Neural-network predictions for known or invented materials

We ran ML-r2SCAN on Al3BN4 (Pmn21) (remark: without LO-TO splitting) and found that its highest zone-center phonon is 938 cm-1.

We ran ML-r2SCAN on hexagonal BaGa₄O₇ (P6₃/m, #176) and found that its electron effective mass is 0.32 m_e.

When trigonal K₃Mg₂CdF₉ (P3̄m1, #164) is calculated with ML-r2SCAN, the electron effective mass is 0.62 m_e.

We ran ML-r2SCAN on YVMnSi2 (I-4m2) and found that its formation energy is -0.65 eV/atom.

We ran ML-r2SCAN on amorphous Ta₂O₅/TiO₂-doped SiO₂ (12.4 mol% Ta₂O₅ and 6.7 mol% TiO₂) (remark: a learned potential made the glass) and found that its formation energy is -2.94 eV/atom.

When bilayer CaZrAs2Se6 is calculated with ML-r2SCAN+rVV10 (remark: this method failed a lab check), the work of separation is 0.292 J/m².

When the neutral Ge vacancy in monoclinic germanium disulfide (P2₁/c, #14) (Ge-rich) is calculated with ML-r2SCAN, the formation energy is 2.39 eV.

When tetragonal silver gallium telluride (I4̄2d, #122) (temp. 300 K) is calculated with ML-r2SCAN+rVV10, the isotopically pure lattice thermal conductivity is 1.61 W/(m K).

When RbFeCrF6 (Pmn21) is calculated with ML-HSE06, the electronic permittivity is 2.26.

We ran ML-r2SCAN+rVV10 on amorphous Zn46In37W17 oxide (remark: a learned potential made the glass) and found that its density is 6.54 g/cm³.

We ran ML-r2SCAN and r2SCAN+rVV10 on Ba2Na4Si4Sn5Se14 (I222) and found that its electronic permittivity is 8.1.

We ran ML-r2SCAN on monoclinic Cu₂₇Pb₂Sn₂₄As₄ (C2/m, #12) and found that its bulk modulus is 82 GPa.

We ran ML-r2SCAN on amorphous TeO₂-Bi₂O₃-Ga₂O₃ (21.5 mol% Bi₂O₃ and 5.1 mol% Ga₂O₃, balance TeO₂) (remark: a learned potential made the glass) and found that its static dielectric constant is 22.9.

We ran ML-r2SCAN+U on monoclinic Mn₂FeRhTe₆ (P2₁/c, #14) and found that its shear modulus is 23.7 GPa.

We ran ML-r2SCAN on orthorhombic ScPdAg (Pnma, #62) and found that its resistivity at 300 K is 18.7 μΩ cm.

When β-Al0.75Ga1.25O3/β-Al0.75In0.25GaO3 on β-AlGaO3(001) is calculated with an ML model of a dielectric-dependent hybrid+SOC (remark: this method failed a lab check), the hole barrier from the first layer into the second is -0.09 eV.

We ran ML-r2SCAN on the neutral S vacancy in orthorhombic In₄S₃ (Pnnm, #58) (S-rich) and found that its formation energy is 2.19 eV.

When tetragonal Pd₃P (I4̄, #82) is calculated with ML-r2SCAN, the mean linear thermal expansion at 300 K is 12.0 ppm/K.

We ran ML-r2SCAN+rVV10 on tetragonal KPtIn₃ (P4/nmm, #129) and found that its estimated band gap is 0.00 eV.

When cubic MgMnCu₄ (F4̄3m, #216) is calculated with ML-r2SCAN, the shear modulus is 52 GPa.

When BiOCl(001) covered by Sn(100) is calculated with ML-r2SCAN+rVV10 (remark: this method failed a lab check), the work of separation is 0.30 J/m².

We ran ML-r2SCAN with HSE06 band edges on an O-on-Se substitution in cubic ordered Mg₀.₂₅Cd₀.₇₅Se (P4̄3m, #215) (in the growth regime where the defect forms most readily) (remark: further charges may be stable) and found that its formation energy with Fermi level in mid gap is 1.92 eV.

When monoclinic CaScF₅ (C2/c, #15) is calculated with ML-r2SCAN, the electron effective mass is 10.1 m_e.

When Zr₂Ni(101) deposited on As₂O₅(101) is calculated with ML-r2SCAN+rVV10 with HSE06 band edges (remark: this method failed a lab check), the electron barrier is 0.18 eV.

When PbWO₄(101) covered by Ce(001) is calculated with ML-r2SCAN+rVV10 (remark: this method failed a lab check), the work of separation is 1.51 J/m².

When the 1L-SnS₂/Co(101̄0) interface is calculated with ML-r2SCAN+rVV10 with HSE06 band edges (remark: this method failed a lab check), the electron barrier is 0.72 eV.

We ran ML-r2SCAN+rVV10 with HSE06 band edges on a Se(101̄0)/In₆S₇(100) junction and found that its valence offset (film less substrate) is -0.38 eV.

When amorphous Te₆₈Se₃₂ is calculated with ML-r2SCAN+D3 (remark: a learned potential made the glass), the estimated gap without tail states is 0.90 eV.

We ran ML-r2SCAN, quasi-harmonic to first order on orthorhombic BaTaNiS₃ (Cmcm, #63) and found that its mean linear thermal expansion at 300 K by r2SCAN is 13.1 10⁻⁶/K.

We ran ML-r2SCAN on TlAuHfO5 (P1) (temperature: 300) and found that its mean lattice thermal conductivity with one isotope of each element at 300 K by the Boltzmann equation in r2SCAN is 4.9 W/(m K).

We ran ML-r2SCAN on orthorhombic ZrPd₂Cu(211) surface (Pnma, #62) and found that its surface energy is 1.80 J/m2.

When a Sb-on-S antisite in orthorhombic copper antimony disulfide (Pnma, #62) (in the growth regime where the defect forms most readily) is calculated with ML-r2SCAN+rVV10 with HSE06 band edges (remark: further charges may be stable), the formation energy with Fermi level in mid gap is 1.09 eV.